Estimated by a model fitted to DFT

compound; space group; system; functional; remark; result
monoclinic ZrO2; -; Si on Zr's site next to interstitial Cr; ML-predicted HSE06; shallow levels aren't counted; transition level above valence band (+4/+3) 0.28 eV
β-Si3N4; -; C occupying one N site next to C on the N sublattice; surrogate HSE06; shallow levels aren't counted; +2/+1 thermodynamic level (from VBM) 0.85 eV
sinoite (Si2N2O); -; nearest-neighbour configuration of Ti on the Si sublattice and Ti substituting for Si; estimated HSE06; -; energy gain upon Ti_Si(-1) + Ti_Si(-1) → Ti_Si–Ti_Si(-2) -0.32 eV
α-quartz SiO2; -; 1NN complex of one Mg atom in place of a host Si atom with Be on the Si sublattice; ML-predicted HSE06; -; binding energy (positive if they attract) (Be_Si(-1) + Mg_Si(-2) → Be_Si–Mg_Si(-3)) -0.77 eV
wurtzite GaN; -; As_N–V_N complex carrying total charge -1; ML-predicted HSE06; -; kinetic barrier to long-range diffusion 4.46 eV
α-Al2O3; -; Zr at an Al site paired with a C_i interstitial; ML-predicted HSE06; -; complex binding energy, Zr_Al(+1) + C_i(-2) → Zr_Al–C_i(-1) 2.61 eV
cubic BN; -; vacancy on the B sublattice paired with one Sr atom in place of a host B atom at nearest-neighbour distance; ML-predicted HSE06; shallow levels aren't counted; -1/-2 charge-state transition energy above the VBM 3.02 eV
3C-SiC; -; Pt atom occupying a C site next to a Cl interstitial; ML-HSE06; -; binding energy of the pair in charge state -1 2.01 eV
bixbyite Y2O3; -; single W atom replacing Y as a nearest neighbour of the O monovacancy; ML-HSE06; shallow levels aren't counted; transition level for +5/+4 relative to the VBM 1.65 eV
β-Ga2O3; -; nearest-neighbor pair of a Cu interstitial and N in place of one O atom; estimated HSE06; shallow levels aren't counted; +3/+2 transition level relative to the CBM (downward) 3.36 eV
HfO2; -; Ni in interstitial configuration carrying total charge +3, polar orthorhombic; ML-estimated r2SCAN; -; migration enthalpy 2.73 eV
C; Fd-3m; single C vacancy with an extra Co atom between lattice sites as its nearest neighbour; ML-estimated HSE06; -; binding energy, neutral complex from neutral partners 7.16 eV